Estimated by a model fitted to DFT

According to surrogate HSE06, Ge in place of one In atom paired with a vacant In site in zinc-blende InP (remark: shallow levels aren't counted) has a ε(-1/-2) measured down from the conduction band edge of 0.6 eV.
At the ML-predicted HSE06 level, a complex of a Ba_Al substitution and a C_Al substitution in alpha-Al2O3 (R-3c) (remark: shallow levels aren't counted) shows a position of the +1/0 level above the VBM of 1.5 eV.
According to ML-HSE06, substitutional I on the O sublattice next to Ti on the Zr site in monoclinic ZrO2 has a binding energy (positive if they attract) (I_O(-1) + Ti_Zr(-1) → I_O–Ti_Zr(-2)) of 0.86 eV.
According to estimated r2SCAN, the -1 state of Ta_In–V_In pair in In2O3 (bixbyite) has a migration barrier of 3.14 eV.
According to ML-estimated r2SCAN, the Re_C–V_C complex with charge +1 in SiC (4H) has a migration energy of 5.21 eV.
At the ML-HSE06 level, the nearest-neighbour configuration of the Ca-on-Al substitution and the Si_O substitutional defect in rhombohedral perovskite LaAlO3 (remark: shallow levels aren't counted) shows a depth of the +1/-1 level below the CBM of 2.45 eV.
According to ML-HSE06 hybrid DFT, vanadium migration by the vacancy mechanism in Ge (Fd-3m) (diamond-cubic, on Ge's site, paired with a vacancy of Ge, charge -2) has a migration barrier of 1.24 eV.
According to ML-estimated HSE06, sulfur hopping via vacancies in C (Fd-3m) (diamond-cubic, on C's site, paired with a vacancy of C, charge +1) has a long-range migration barrier of 7.86 eV.
At the estimated r2SCAN level, the interstitial Ru atom with charge +1 in Cu2O (Pn-3m) (cuprite) shows a migration enthalpy of 0.94 eV.
According to estimated HSE06, the 1NN complex of Ga substituting for Si with the Fe_Si substitutional defect in quartz (SiO2) (P3221) has a reaction energy gain for Fe_Si(0) + Ga_Si(0) → Fe_Si–Ga_Si(0) of 1.02 eV.
At the surrogate HSE06 level, the 1NN complex of Sc occupying one Ga site with C on the As sublattice in zinc-blende GaAs shows a binding energy (positive if they attract) (Fermi level at the conduction band's bottom) of 0.19 eV.
According to ML-HSE06, one C atom in place of a host B atom next to interstitial Co in h-BN (P63/mmc) has a E_B (neutral) of 1.74 eV.